None of the values below was calculated or measured; each is a machine-learned estimate of what the named method would yield. Some random noise has been added.

In surrogate DFT (r2SCAN), the interfacial segregation energy associated with an interstitial Ru atom where C₄₉-TiSi₂ (C49) meets Ge(111) (remark: an idealized interface) is -2.8 eV.
This section concerns Zn substituting for Si at the buried interface of Rh-covered Si(111) (remark: an idealized interface), whose segregation energy (minimum dopant energy over interface sites minus its energy within the semiconductor) in surrogate DFT (r2SCAN) is -2.0 eV.
Within the surrogate DFT (r2SCAN) approximation, the energy of segregation (dopant at the optimal interface site minus dopant in the semiconductor) for the ErSi (CrB type)/SiGe(100) interface with Ga at a site normally held by Si (remark: an idealized interface) takes the value -0.74 eV.
Turning to a substitutional Al atom at the interface of Ru (hcp) on Si(111) (remark: an idealized interface), the surrogate DFT (r2SCAN) bulk-to-interface segregation energy amounts to -1.28 eV.
Surrogate DFT (r2SCAN) | substitutional Be on the Si site at an interface site in the Ga (α-gallium)/Si(100) stack (remark: an idealized interface) | segregation energy (minimum dopant energy over interface sites minus its energy within the semiconductor) | -1.1 eV
Turning to Sb substituting for Si at the interface between Sc₂Pt and Si(100) (remark: an idealized interface), the surrogate DFT (r2SCAN) interfacial dopant segregation energy amounts to about -0.51 eV.
With the surrogate DFT (r2SCAN) functional, the segregation energy per dopant atom for Sc₅Sn₃ on Si(100) with a substitutional Bi atom at the interface (remark: an idealized interface) works out to about -1.37 eV.
For the segregation energy (final minus initial energy as the dopant leaves the semiconductor interior for the best interface site) for an interface between Ni₂B (relaxed from COD 1511265) and Si(100) containing substitutional Sb (remark: an idealized interface), the surrogate DFT (r2SCAN) value is about -0.60 eV.
Method: surrogate DFT (r2SCAN); property: interface segregation energy (lowest-energy interface site minus semiconductor bulk site); structure: one Na atom in an interstitial position at the interface that Si(100) forms with YNi (remark: an idealized interface); value: -1.30 eV.
Entry for an extra Ni atom between lattice sites at the junction of Sc and SiGe(110) (remark: an idealized interface): surrogate DFT (r2SCAN) bulk-to-interface transfer energy (dopant energy at the best interface site minus that in the semiconductor) = -1.34 eV.
For a system consisting of a substitutional As atom at the interface that Si(111) forms with CaGe₂ (remark: an idealized interface), the surrogate DFT (r2SCAN) interface segregation energy (lowest-energy interface site minus semiconductor bulk site) is about -1.2 eV.
Checked the surrogate DFT (r2SCAN) energy of segregation (dopant at the optimal interface site minus dopant in the semiconductor) for one Cu atom in an interstitial position at the interface that Si(100) forms with amorphous AlO₁.₂₉N₀.₁₄ (remark: an idealized interface; a learned potential made the glass) and got -0.1 eV.
For the B_Si substitutional defect where Pt₂Si meets Si(110) (remark: an idealized interface), the surrogate DFT (r2SCAN) interfacial segregation energy (energy at the preferred interface site, taking the semiconductor interior as zero) is -0.4 eV.
